Estimates for ideal, clean interfaces

When a CaGeN2 (110) [I-42d]/Ca2Ge (001) [Pnma] stack is calculated with ML-r²SCAN+rVV10, the interfacial work of separation is 1.32 J/m².
We ran ML-r²SCAN+rVV10 on P4/mmm Sr2Nb5O9(001) on Fm-3m CaS(100) (remark: this method failed a lab check: work of separation) and found that its interfacial work of separation is 1.62 J/m².
When a Cu2CdSnS4 (001) [I-42m]/CaTiO3 (010) [Pnma] stack is calculated with ML-r²SCAN+rVV10, the interfacial work of separation is 0.85 J/m².
When a VNi3 (001) [I4/mmm]/CdS (11-20) [P6_3mc] stack is calculated with ML-r²SCAN+rVV10 (remark: this method failed a lab check: work of separation), the interfacial work of separation is 2.33 J/m².
We ran ML-r²SCAN+rVV10 on a PbTiO3 (100) [Pm-3m]/Sm2O2Te (102) [I4/mmm] stack and found that its interfacial work of separation is 1.76 J/m².
We ran ML-r²SCAN+rVV10 on a Ca3WO6 (001) [P2_1/c]/NaCl (100) [Fm-3m] stack and found that its interfacial work of separation is 0.97 J/m².
We ran ML-r²SCAN+rVV10 on a ScPd3 (110) [Pm-3m]/YScO3 (100) [Pnma] stack (remark: this method failed a lab check: work of separation) and found that its interfacial work of separation is 2.08 J/m².
We ran ML-r²SCAN+rVV10 on Fd-3m LaRu2(110) on P4/mmm PdHg(110) and found that its interfacial work of separation is 2.56 J/m².
We ran ML-r²SCAN+rVV10 on a Hf5Te4 (100) [I4/m]/Ta3N5 (001) [Cmcm] stack (remark: this method failed a lab check: work of separation) and found that its interfacial work of separation is 1.35 J/m².
When a Ba2OTe (001) [P4/nmm]/BeS (110) [F-43m] stack is calculated with ML-r²SCAN+rVV10, the interfacial work of separation is 0.36 J/m².
When R-3m HgIn(11-20) on Fm-3m Pd(111) is calculated with ML-r²SCAN+rVV10, the interfacial work of separation is 2.85 J/m².
When P63/mmc Zr(10-11) on Fd-3m YNi2(111) is calculated with ML-r²SCAN+rVV10, the interfacial work of separation is 3.36 J/m².
When a Ti5Al2C3 (0001) [R-3m]/Tm (10-11) [P6_3/mmc] stack is calculated with ML-r²SCAN+rVV10, the interfacial work of separation is 3.03 J/m².
When a Cu2SiS3 (010) [Cc]/Ba3W2O9 (01-12) [R-3c] stack is calculated with ML-r²SCAN+rVV10, the interfacial work of separation is 0.86 J/m².
We ran ML-r²SCAN+rVV10 on a W (111) [Im-3m]/Sc2S3 (001) [Fddd] stack (remark: this method failed a lab check: work of separation) and found that its interfacial work of separation is 2.04 J/m².
We ran ML-r²SCAN+rVV10 on a TaNi2 (001) [I4/mmm]/Ti5Si3 (0001) [P6_3/mcm] stack and found that its interfacial work of separation is 4.07 J/m².
When TiAl(101) on Pd2Si(10−11) (Fe2P structure) is calculated with ML-r²SCAN+rVV10 (remark: this method has passed no lab check, and failed one on pairs that react), the interfacial work of separation is 3.2 J/m².
We ran ML-r²SCAN+rVV10 on R-3m Y2C(0001) on C2/c ZnSiO3(110) (remark: this method failed a lab check: work of separation) and found that its interfacial work of separation is 2.71 J/m².
When a Pb (100) [Fm-3m]/YSb (100) [Fm-3m] stack is calculated with ML-r²SCAN+rVV10, the interfacial work of separation is 0.7 J/m².
When a Pt (110) [Fm-3m]/Ge (100) [Fd-3m] stack is calculated with ML-r²SCAN+rVV10 (remark: this method failed a lab check: work of separation), the interfacial work of separation is 4.43 J/m².
When a Mo (110) [Im-3m]/NdMg2 (110) [Fd-3m] stack is calculated with ML-r²SCAN+rVV10, the interfacial work of separation is 2.91 J/m².
When a Pd2Si (10-10) [P-62m]/HfRu (100) [Pm-3m] stack is calculated with ML-r²SCAN+rVV10, the interfacial work of separation is 4.47 J/m².
We ran ML-r²SCAN+rVV10 on Pm-3m HoTl(100) on P6/mmm NbAu2(11-20) and found that its interfacial work of separation is 3.4 J/m².
We ran ML-r²SCAN+rVV10 on Fm-3m PrH2(111) on R-3 NiTiO3(0001) (remark: this method failed a lab check: work of separation) and found that its interfacial work of separation is 1.98 J/m².